SbBa2F7    ML-estimated ion-clamped dielectric constant    2.54

InN0.85As0.15    ML-estimated ion-clamped dielectric constant    7.7